{"formula": "melt-quenched amorphous Si-B-Al-O-N (cation ratio Si:B:Al = 37:35:28, N/(N+O) = 0.39)", "xc": "ML-r2SCAN with HSE06's shift", "remark": "a learned potential made the glass; this method failed a lab check", "predicted Tauc band gap [eV]": 5.29}
{"formula": "melt-quenched amorphous Ge–Te–S (10 at.% Ge, 54 at.% Te and 36 at.% S)", "xc": "ML-r2SCAN with HSE06's shift", "remark": "a learned potential made the glass; this method failed a lab check", "predicted Tauc band gap [eV]": 0.75}
{"formula": "amorphous Sb45Ge7Si7Se41", "xc": "ML-r2SCAN with HSE06's shift", "remark": "a learned potential made the glass; this method failed a lab check", "predicted Tauc band gap [eV]": 0.68}
{"formula": "melt-quenched amorphous LaZrTeOx (La:Zr:Te = 60:32:8)", "xc": "ML-r2SCAN with HSE06's shift", "remark": "a learned potential made the glass; this method failed a lab check", "predicted Tauc band gap [eV]": 4.45}
{"formula": "amorphous Si50Ir37B13 oxynitride with 35% N", "xc": "ML-r2SCAN with HSE06's shift", "remark": "a learned potential made the glass; this method failed a lab check", "predicted Tauc band gap [eV]": 3.62}
{"formula": "amorphous B78Si22 oxide", "xc": "ML-r2SCAN with HSE06's shift", "remark": "a learned potential made the glass; this method failed a lab check", "predicted Tauc band gap [eV]": 8.06}
{"formula": "melt-quenched amorphous In–Si–As (51 at.% In, 29 at.% Si and 20 at.% As)", "xc": "ML-r2SCAN with HSE06's shift", "remark": "a learned potential made the glass; this method failed a lab check", "predicted Tauc band gap [eV]": 0.68}
{"formula": "melt-quenched amorphous Ge-La-B-O-N (cation ratio Ge:La:B = 63:30:7, N/(N+O) = 0.83)", "xc": "ML-r2SCAN with HSE06's shift", "remark": "a learned potential made the glass; this method failed a lab check", "predicted Tauc band gap [eV]": 3.09}
{"formula": "melt-quenched amorphous Ge–Te–Se (40 at.% Ge, 18 at.% Te and 42 at.% Se)", "xc": "ML-r2SCAN with HSE06's shift", "remark": "a learned potential made the glass; this method failed a lab check", "predicted Tauc band gap [eV]": 0.88}
{"formula": "melt-quenched amorphous Si-B-O-N (cation ratio Si:B = 92:8, N/(N+O) = 0.83)", "xc": "ML-r2SCAN with HSE06's shift", "remark": "a learned potential made the glass; this method failed a lab check", "predicted Tauc band gap [eV]": 4.60}
{"formula": "melt-quenched amorphous In–Sb–B–Te (12 at.% In, 45 at.% Sb, 22 at.% B and 21 at.% Te)", "xc": "ML-r2SCAN with HSE06's shift", "remark": "a learned potential made the glass; this method failed a lab check", "predicted Tauc band gap [eV]": 0.47}
{"formula": "melt-quenched amorphous Ge–Te–Se (29 at.% Ge, 48 at.% Te and 23 at.% Se)", "xc": "ML-r2SCAN with HSE06's shift", "remark": "a learned potential made the glass; this method failed a lab check", "predicted Tauc band gap [eV]": 0.74}
{"formula": "melt-quenched amorphous TiLaTeOx (Ti:La:Te = 51:35:14)", "xc": "ML-r2SCAN with HSE06's shift", "remark": "a learned potential made the glass; this method failed a lab check", "predicted Tauc band gap [eV]": 4.02}
{"formula": "amorphous Si90Y6Co4 oxide", "xc": "ML-r2SCAN with HSE06's shift", "remark": "a learned potential made the glass; this method failed a lab check", "predicted Tauc band gap [eV]": 5.93}
{"formula": "melt-quenched amorphous Si–S (34 at.% Si and 66 at.% S)", "xc": "ML-r2SCAN with HSE06's shift", "remark": "a learned potential made the glass; this method failed a lab check", "predicted Tauc band gap [eV]": 3.49}
{"formula": "melt-quenched amorphous Zr-Sr-O-N (cation ratio Zr:Sr = 89:11, N/(N+O) = 0.16)", "xc": "ML-r2SCAN with HSE06's shift", "remark": "a learned potential made the glass; this method failed a lab check", "predicted Tauc band gap [eV]": 3.78}
{"formula": "melt-quenched amorphous Si–Sb–Se (13 at.% Si, 17 at.% Sb and 70 at.% Se)", "xc": "ML-r2SCAN with HSE06's shift", "remark": "a learned potential made the glass; this method failed a lab check", "predicted Tauc band gap [eV]": 1.58}
{"formula": "amorphous Hf32Mg29Al22Si17 oxide", "xc": "ML-r2SCAN with HSE06's shift", "remark": "a learned potential made the glass; this method failed a lab check", "predicted Tauc band gap [eV]": 5.88}
{"formula": "melt-quenched amorphous As–Te–S (40 at.% As, 33 at.% Te and 27 at.% S)", "xc": "ML-r2SCAN with HSE06's shift", "remark": "a learned potential made the glass; this method failed a lab check", "predicted Tauc band gap [eV]": 0.97}
{"formula": "melt-quenched amorphous Si-Mg-O-N (cation ratio Si:Mg = 62:38, N/(N+O) = 0.46)", "xc": "ML-r2SCAN with HSE06's shift", "remark": "a learned potential made the glass; this method failed a lab check", "predicted Tauc band gap [eV]": 4.97}
{"formula": "amorphous Si71Ca16Pb13 oxynitride with 45% N", "xc": "ML-r2SCAN with HSE06's shift", "remark": "a learned potential made the glass; this method failed a lab check", "predicted Tauc band gap [eV]": 4.11}
{"formula": "melt-quenched amorphous PWOx (P:W = 72:28)", "xc": "ML-r2SCAN with HSE06's shift", "remark": "a learned potential made the glass; this method failed a lab check", "predicted Tauc band gap [eV]": 4.13}
{"formula": "melt-quenched amorphous NbHfOx (Nb:Hf = 62:38)", "xc": "ML-r2SCAN with HSE06's shift", "remark": "a learned potential made the glass; this method failed a lab check", "predicted Tauc band gap [eV]": 4.27}
{"formula": "amorphous Nb51Hf28Te21 oxide", "xc": "ML-r2SCAN with HSE06's shift", "remark": "a learned potential made the glass; this method failed a lab check", "predicted Tauc band gap [eV]": 4.02}
{"formula": "melt-quenched amorphous titanium yttrium oxide (Y/(Ti+Y) = 0.13)", "xc": "ML-r2SCAN with HSE06's shift", "remark": "a learned potential made the glass; this method failed a lab check", "predicted Tauc band gap [eV]": 4.07}
{"formula": "melt-quenched amorphous Ge–Te–S (6 at.% Ge, 66 at.% Te and 28 at.% S)", "xc": "ML-r2SCAN with HSE06's shift", "remark": "a learned potential made the glass; this method failed a lab check", "predicted Tauc band gap [eV]": 0.63}
{"formula": "melt-quenched amorphous ZrTaYOx (Zr:Ta:Y = 57:35:8)", "xc": "ML-r2SCAN with HSE06's shift", "remark": "a learned potential made the glass; this method failed a lab check", "predicted Tauc band gap [eV]": 4.87}
{"formula": "melt-quenched amorphous Ge–Sb–Te–S (18 at.% Ge, 17 at.% Sb, 48 at.% Te and 17 at.% S)", "xc": "ML-r2SCAN with HSE06's shift", "remark": "a learned potential made the glass; this method failed a lab check", "predicted Tauc band gap [eV]": 0.77}
{"formula": "melt-quenched amorphous silicon zirconium oxide (Si0.57Zr0.43O2)", "xc": "ML-r2SCAN with HSE06's shift", "remark": "a learned potential made the glass; this method failed a lab check", "predicted Tauc band gap [eV]": 5.68}
{"formula": "melt-quenched amorphous TaTiBiNbOx (Ta:Ti:Bi:Nb = 33:26:21:20)", "xc": "ML-r2SCAN with HSE06's shift", "remark": "a learned potential made the glass; this method failed a lab check", "predicted Tauc band gap [eV]": 4.04}
{"formula": "melt-quenched amorphous Ge–Sb–Se (48 at.% Ge, 32 at.% Sb and 20 at.% Se)", "xc": "ML-r2SCAN with HSE06's shift", "remark": "a learned potential made the glass; this method failed a lab check", "predicted Tauc band gap [eV]": 0.27}
{"formula": "melt-quenched amorphous HfLaTiAlOx (Hf:La:Ti:Al = 62:22:9:7)", "xc": "ML-r2SCAN with HSE06's shift", "remark": "a learned potential made the glass; this method failed a lab check", "predicted Tauc band gap [eV]": 4.57}